# Learned estimates of DFT results (not calculations)

We ran ML-r²SCAN+rVV10 with HSE06 band edges on Immm Na2PtO2(001) covered by P63mc ZnO(10-10) and found that its valence band offset (film relative to the substrate) is -1.02 eV.
We ran ML-r2SCAN on Sr2IrRu3Ga4 in P-4m2 and found that its bulk modulus B0 is 100 GPa.
We ran ML-r²SCAN+rVV10 on VOF3 in bilayer form (remark: this method failed a lab check) and found that its work of separation is 0.230 J/m2.
When ScSb3Te6 in P-3m1 is calculated with ML-HSE06, the estimated VBM–CBM gap is 0.88 eV.
We ran ML-r2SCAN on a film of PtSn on AlGaN2(10-10) and found that its specific interface energy γi is 1.99 J/m2.
We ran ML-r2SCAN on AuPdIn in P-62m and found that its mean linear CTE at 300 K is 17.0 ppm/°C.
When R-3m B6P(10-11) covered by P-31m PbSb2O6(11-20) is calculated with ML-r²SCAN+rVV10 with HSE06 band edges, the valence band offset (film relative to the substrate) is -1.06 eV.
When Li3CuTiS4 in C2221 is calculated with ML-HSE06, the ΔHf is -1.29 eV per atom.
We ran ML-r2SCAN on ZrIr3 on AlGaAs2(110) and found that its specific interface energy γi is 0.61 J/m2.
We ran ML-r2SCAN on melt-quenched amorphous Ge50Se36Te14 (remark: a learned potential made the glass) and found that its εs is 24.1.
We ran ML-r²SCAN+rVV10 on FeSe in P4/nmm and found that its mean linear CTE at 300 K is 14.6 ppm/°C.
We ran ML-r²SCAN+rVV10 on a (001)-oriented Cr2TeSI2 surface in P21/m and found that its IP is 5.49 eV.
When MnTi3Se8 in R-3m is calculated with ML-r²SCAN+rVV10, the Drude plasma frequency is 1.43 eV.
When La2CoGa in P21/m is calculated with ML-r2SCAN, the modulus of rigidity is 13.6 GPa.
We ran ML-r2SCAN on W4Co2Ni3 in C2/m and found that its Drude plasma frequency is 3.03 eV.
We ran ML-r2SCAN on melt-quenched amorphous Ga2O3-ZnO-In2O3 (32.9 mol% Ga2O3 and 4.1 mol% In2O3, balance ZnO) (remark: a learned potential made the glass) and found that its εs is 12.2.